Output of a DFT surrogate for materials that may not exist (not first-principles results):

Q: What does ML-r²SCAN give for Al6In9Ga5O30 in No. 4?
A: The hole mass is 7.5 m_0.

Task: estimate the ML-r²SCAN+rVV10 result for an Y4GeTe3(01-15) slab in No. 166.
Answer: workfunction 3.22 eV

Task: estimate the ML-r²SCAN result for Sc10ZnP2O21 in No. 15.
Answer: static dielectric constant 18.0

Task: estimate the ML-r²SCAN+rVV10 result for monolayer α-In2Se3 (tetrahedral In down) on Al(110).
Answer: work of adhesion W_adh for rigid separation 0.71 J/m²

Q: What does ML-r²SCAN+rVV10 give for K6OPo2 in P-3m1?
A: The hole mass is 5.3 m_0.

Task: estimate the ML-r²SCAN result for RbPdH in No. 51 (remark: without LO-TO splitting).
Answer: highest phonon wavenumber at q = 0 (without LO–TO splitting) 1630 1/cm

Q: What does ML-GGA-PBEsol give for a TaW(010) slab in No. 63?
A: The workfunction is 4.93 eV.

Task: estimate the ML-r²SCAN result for the neutral Mo vacancy (V_{Mo}) in CaMoO4 in No. 63 (Mo-rich conditions).
Answer: E_f 12.53 eV

Q: What does ML-r²SCAN+rVV10 give for Li4La3BiS8 in R-3m?
A: The hole mass is 0.99 m_0.

Task: estimate the ML-r²SCAN+U result for Ba4Mg3V4CdF24 in C2/c (at 300 K).
Answer: κ_lat without phonon-isotope scattering 1.36 W/(m·K)

Q: What does ML-r²SCAN+rVV10 give for two-layer La2GeI2 (bulk space group 166) (remark: this method failed a lab check)?
A: The separation work is 0.197 J/m².

Task: estimate the ML-r²SCAN result for Ag2MnV2Se6 in No. 12.
Answer: plasma frequency 0.77 eV

Q: What does ML-HSE06 + SOC give for the junction between AlP and In0.375Al0.625As on a (001) GaAs substrate (remark: this method failed a lab check)?
A: The barrier height for holes going from AlP to In0.375Al0.625As is -0.71 eV.

Task: estimate the ML-GGA-PBEsol result for Co19Ge12 in No. 74.
Answer: predicted VBM–CBM gap 0.00 eV

Q: What does ML-r²SCAN give for SrHgAs2O7 in P1 (remark: without LO-TO splitting)?
A: The highest phonon wavenumber at q = 0 (without LO–TO splitting) is 881 1/cm.

Task: estimate the ML-HSE result for Ca-site In (In_{Ca}) in Ba2CaBi2 in No. 36 (remark: further charges may be stable).
Answer: acceptor ionization energy (-/0) 1.11 eV

Q: What does ML-r²SCAN with hybrid band edges give for amorphous Al0.9Y0.1O0.91N0.39 on Si (remark: a learned potential made the glass; this method failed a lab check)?
A: The conduction band offset (Al0.9Y0.1O0.91N0.39 minus Si) is 1.26 eV.

Q: What does ML-HSE give for SmScO3 in C2/c?
A: The high-frequency relative permittivity is 4.01.

Q: What does ML-r²SCAN+U give for Hf2TiSe6 in No. 60?
A: The predicted VBM–CBM gap is 0.68 eV.

Task: estimate the ML-r²SCAN result for Ni2Sn3O8 in No. 2.
Answer: r2SCAN electronic dielectric constant 4.32

Q: What does ML-r²SCAN+U+rVV10 give for Cs2SrLiSb2Cl4 in P1?
A: The hole mass is 0.87 m_0.

Task: estimate the ML-HSE result for Ag2HgSCl2 in Cmc21.
Answer: high-frequency relative permittivity 4.35

Task: estimate the ML-r²SCAN result for Co84Mo7B9 glass (at.%) (remark: a learned potential made the glass).
Answer: formation energy E_f 0.13 eV per atom

Task: estimate the ML-r²SCAN+rVV10 result for a two-layer Ta2PtS6 slab (remark: this method failed a lab check).
Answer: separation work 0.342 J/m²

Q: What does ML-r²SCAN+rVV10 give for Mo(110) on Ti-ended TiB2(0001) (aluminium diboride structure) (remark: this method failed a lab check)?
A: The work of interfacial separation per unit area is 5.47 J/m².

Q: What does ML-r²SCAN give for the neutral F vacancy (V_{F}) in Ca3SiN3F in No. 15 (F-rich conditions)?
A: The E_f is 6.57 eV.

Q: What does ML-r²SCAN give for Ca3YSi4 in No. 25?
A: The predicted VBM–CBM gap is 0.00 eV.

Task: estimate the ML-r²SCAN result for Pd2B on 4H-SiC(000-1).
Answer: interface energy 1.28 J/m²

Task: estimate the ML-RPBE result for a ZrN(211) slab in No. 225.
Answer: hydrogen adsorption energy calculated with the RPBE functional -0.55 eV

Q: What does ML-r²SCAN+rVV10 give for ordered Bi2Te0.5S2.5 in No. 11?
A: The modulus of rigidity is 14.9 GPa.

Q: What does ML-HSE give for Ag-site Gd (Gd_{Ag}) in Ag2GaAlO4 in No. 164 (remark: further charges may be stable; 4f levels left out)?
A: The (0/+) level relative to the valence band maximum is 2.34 eV.

Q: What does ML-r²SCAN+rVV10 give for AgInO2(01-12)/chalcopyrite BeSiP2(110) (remark: this method failed a lab check)?
A: The interface separation energy is 1.58 J/m².